Estimates for ideal, clean interfaces

CuAl(10-1)/PrOCl(001) by ML-estimated r²SCAN+rVV10 (remark: this method failed a lab check: work of separation) => work of separation (WoS) 0.4 J m⁻²
Cmcm NiB(111) on P21/c NdSe2(10-2) by ML-estimated r²SCAN+rVV10 (remark: this method failed a lab check: work of separation) => work of separation (WoS) 1.3 J m⁻²
HoRh(110)/Zr₂Si(001) by ML-estimated r²SCAN+rVV10 => work of separation (WoS) 3.2 J m⁻²
VIr₃(100)/BeO(10-10) by ML-estimated r²SCAN+rVV10 (remark: this method failed a lab check: work of separation) => work of separation (WoS) 1.7 J m⁻²
CuSe₂(101)/SnS₂(0001) by ML-estimated r²SCAN+rVV10 (remark: this method failed a lab check: work of separation) => work of separation (WoS) 0.2 J m⁻²
P21/c Ca3WO6(010) on R3m MoS2(0001) by ML-estimated r²SCAN+rVV10 => work of separation (WoS) 0.4 J m⁻²
Nb(110) on GeO2(100) (rutile structure) by ML-estimated r²SCAN+rVV10 (remark: this method failed a lab check: a work of adhesion's change between two substrates) => interfacial cleavage energy 3.6 J m⁻²
Rh(001)/LaB₆(111) (calcium hexaboride structure) interface by ML-estimated r²SCAN+rVV10 (remark: this method has passed no lab check, and failed one on pairs that react) => interfacial cleavage energy 3.4 J m⁻²
FePd(001)/HfSe₃(001) by ML-estimated r²SCAN+rVV10 (remark: this method failed a lab check: work of separation) => work of separation (WoS) 1.9 J m⁻²
Mo₂N(101)/Pd₁₆S₇(110) by ML-estimated r²SCAN+rVV10 => work of separation (WoS) 4.6 J m⁻²
LaTe(100)/Si(110) by ML-estimated r²SCAN+rVV10 (remark: this method failed a lab check: work of separation) => work of separation (WoS) 1.7 J m⁻²
ZrRu(100)/MgAl₂Se₄(0001) by ML-estimated r²SCAN+rVV10 (remark: this method failed a lab check: work of separation) => work of separation (WoS) 1.5 J m⁻²
Rh(111)/ZrB₂(11-20) by ML-estimated r²SCAN+rVV10 => work of separation (WoS) 5.2 J m⁻²
TiRu(100)/Cu₂GeTe₃(010) by ML-estimated r²SCAN+rVV10 => work of separation (WoS) 2.6 J m⁻²
Ti(0001)/Nb-terminated NbB₂(0001) (aluminium diboride structure) interface by ML-estimated r²SCAN+rVV10 (remark: this method has passed no lab check, and failed one on pairs that react) => interfacial cleavage energy 4.9 J m⁻²
Ir(111)/SrHg(111) by ML-estimated r²SCAN+rVV10 => work of separation (WoS) 2.7 J m⁻²